Properties predicted by machine learning for known or invented materials (not first-principles results)

When InGa2N3 in P63mc is calculated with ML-DFT-r2SCAN, the static dielectric constant ε0 is 11.1.
When Nb2GePt in P6_3/mmc is calculated with ML-DFT-PBEsol, the estimated band gap is 0.00 eV.
We ran ML-r2SCAN+U on Ti3MnNi3SbO13 in Cm (remark: without LO-TO splitting) and found that its top zone-centre optical mode is 775 cm^-1.
We ran ML-DFT-r2SCAN on the (010) face of Y4Sc3Pd2 in C2/m and found that its work function φ is 3.18 eV.
When Mg2P2O7 in C2/c is calculated with ML-DFT-r2SCAN (remark: without LO-TO splitting), the top zone-centre optical mode is 1216 cm^-1.
When La5Si5Pd3Pt2Au5 in P4/mbm is calculated with ML-DFT-HSE06, the estimated band gap is 0.00 eV.
When V2N in P-3m1 is calculated with ML-DFT-r2SCAN, the resistivity ρ at 300 K is 21.6 μΩ-cm.
When the (211) face of HfTiZn in P-43n is calculated with ML-DFT-r2SCAN, the work function φ is 3.81 eV.